# Surrogate-model predictions for known or invented materials (not first-principles results)

With ML-r2SCAN+rVV10, we obtain for PoPtS4 in P3 an effective mass of electrons of 0.58 m_e.

Calculations on a film of Os(0001) on C-ended ζ-Fe2N-structured W$_{2}$C(110) with ML-r2SCAN+rVV10 (remark: this method failed a lab check) yield a work of separation W$_{sep}$ of 4.15 J m-2.

With ML-DFT (r2SCAN), we obtain for RbNa$_{2}$AsO$_{4}$ in I$\bar{4}$2m, #121 a direction-averaged phonon thermal conductivity of the isotopically pure crystal at 300 K from the Boltzmann transport equation with r2SCAN of 2.12 W/m·K.

Calculations on LaYO$_{3}$(001)/ThSiO$_{4}$(110), lattice match 3 with ML-r2SCAN+rVV10 (remark: this method failed a lab check) yield a work of separation W$_{sep}$ of 2.14 J m-2.

With ML-DFT (r2SCAN), we obtain for LiBe$_{2}$BS$_{4}$ in I$\bar{4}$, #82 an effective mass of electrons of 0.42 m_e.

Calculations on migration of the Mg interstitial in ordered MgIn$_{0.5}$Ga$_{0.5}$S$_{2}$ in I$\bar{4}$, #82 (ion charge: 1, path: the easiest) with ML-r2SCAN on a learned potential's paths yield an E$_{mig}$ of 0.76 eV.

Calculations on Zn$_{2}$(PO$_{4}$)(OH) in C2/m, #12 (for T = 300 K) with ML-DFT (r2SCAN) yield a κ$_{lat}$ without phonon-isotope scattering of 2.73 W/m·K.

Calculations on ScZr$_{2}$Ni$_{4}$Si$_{4}$ in Immm, #71 with ML-DFT (r2SCAN) yield a Drude plasma frequency of 2.37 eV.

Calculations on titanium phosphorus oxide glass (Ti$_{0.68}$P$_{0.32}$O$_{2.16}$) with ML-r2SCAN+rVV10 (remark: a learned potential made the glass) yield a density of 3.32 g cm⁻³.

Calculations on monolayer MoSe2 on NbSe2 with ML-r2SCAN+rVV10 yield a work of adhesion W$_{adh}$ for rigid separation of 0.32 J m-2.

Calculations on Ta2O5(CO2) in P21/c with ML-r2SCAN0 yield a predicted energy gap of 5.83 eV.

Calculations on scandium yttrium silicon aluminum oxide glass (Sc$_{0.36}$Y$_{0.26}$Si$_{0.25}$Al$_{0.13}$O$_{1.625}$) with ML-DFT (r2SCAN) (remark: a learned potential made the glass) yield a formation energy E$_{f}$ of -3.44 eV atom⁻¹.

With ML-DFT (r2SCAN), we obtain for Zr$_{5}$Th$_{4}$N in C2/m, #12 an incompressibility of 77 GPa.

Calculations on a film of Na(110) on β-YF3-structured YF$_{3}$(111) with ML-r2SCAN+rVV10 (remark: this method failed a lab check) yield a work of separation W$_{sep}$ of 0.47 J m-2.

Calculations on Au$_{2}$InGa$_{2}$(0001) in P$\bar{3}$m1, #164 with ML-DFT (r2SCAN) yield a surface formation energy of 0.63 J m-2.

Calculations on Te on the S site in HgCd$_{2}$S$_{3}$ in Cc, #9 (under the most favorable growth conditions for the defect) with ML-r2SCAN+rVV10 with HSE06 band edges (remark: further charges may be stable) yield a formation energy (E$_{F}$ = E$_{g}$/2) of 0.52 eV.